Estimates, from a fitted model

Columns: ML-estimated fundamental band gap [eV]; ML-estimated Young's modulus E [GPa]; ML-estimated enthalpy of formation [eV/atom]
ZrGe₀.₉₆Si₀.₀₄Te₄: 0.53 46.6 -0.62
EuI₆Li₃ (No. 225): 2.2 21.7 -1.4
K0.768Cs0.032Fe1.6Se2: 0.59 28.3 -0.73
HgZnGeSe4: 1.7 54 -0.47
LiGa₀.₈₁In₀.₁₉Te₂: 1.9 32.4 -0.70
Rb2AgBiBr6: 2.1 21.6 -1.2
Pb₀.₉Sr₀.₁YO₂I: 3.3 57 -2.4
La₂.₈Ca₀.₂Te₄: 0.9 65 -1.8
NaTa2AsO10: 4.1 85 -2.3
V2PdS2O10: 2.0 79 -1.8
NaTb₀.₀₆Ga₂.₉₄Se₅: 2.7 37.7 -0.9
AgZn₀.₅Cd₀.₅AsS₃: 2.1 45.3 -0.38
AgAlMg₂Se₄: 2.9 47.7 -1.1
Na3Zr2P5S18: 2.5 28.9 -0.8
Zn₃Sb₁.₈₄Al₀.₁₆: 0.69 52 -0.13
Bi₁.₇₄Sb₀.₂₆Te₂S: 0.27 48.7 -0.21